These calculated values have been blurred a little, so none is exact.

If approximate HSE06 is used for Li hopping between interstitial positions in 4H-silicon carbide (q = +1), the resulting migration barrier (within the (0 0 1) plane) is about 2.11 eV.
Approximate HSE06 | vacancy-mediated Cl diffusion on the S sublattice in bulk 2H-tungsten disulfide (q = +1) (remark: At the highest saddle the closed shell isn't the lowest electronic state) | migration barrier (at least along [1 0 0]) | about 3.5 eV
Going by approximate r2SCAN, the migration barrier (in all three dimensions) for vanadium hopping between interstitial positions in zinc-blende aluminum arsenide (q = 0, unpaired electrons: 5) should be 1.29 eV.
For Br migration by the interstitial mechanism in LaAlO3 (R-3c, rhombohedral, charge +1), the migration barrier (in all three dimensions) expected from approximate HSE06 is about 2.44 eV.
In this work, the migration barrier (within the (1 0 -1) plane) for vacancy-mediated Sc diffusion on the Ti sublattice in anatase titanium dioxide (q = -5) (remark: The guest and the vacancy have formal charges of one sign, so they may repel, and be kept together only by the definition) at the approximate HSE06 level is about 2.61 eV.
Checked the approximate r2SCAN migration barrier (within the (0 0 1) plane) for Ta hopping between interstitial positions in hexagonal lanthanum oxide (q = +5) and got about 1.5 eV.
Method: approximate HSE06; property: migration barrier (in all three dimensions); structure: Cl hopping between interstitial positions in zinc-blende indium phosphide (q = -1); value: 1.04 eV.
Here the migration barrier (in all three dimensions) for He hopping between interstitial positions in zinc-blende boron arsenide (q = 0) is given by approximate HSE06 as about 1.56 eV.
Here the migration barrier (in all three dimensions) for O hopping between interstitial positions in fcc copper is given by approximate r2SCAN as about 0.43 eV.
The migration barrier (along [0 1 0]) that approximate r2SCAN assigns to F migration by the interstitial mechanism in Ga2O3 (C2/m, β-phase, charge -1) is about 0.40 eV.
We consider vacancy-mediated Sn diffusion on the Ti sublattice in rutile titanium dioxide (q = -4), for which the approximate r2SCAN migration barrier (along [0 0 1]) is 2.6 eV.
Applied to In hopping between interstitial positions in θ-alumina (q = +3) (remark: The r2SCAN search in the smaller supercell gave a path whose top lies 0.5 eV above this path's highest saddle in that same cell; In r2SCAN a form with the displaced host atom further from the guest, or the host further rearranged, lies up to 0.5 eV below the lowest compact form; The r2SCAN search in 100 sites also met a path whose top is at only about 0.8 eV), approximate HSE06 gives the migration barrier (along [0 1 0]) as about 1.17 eV.
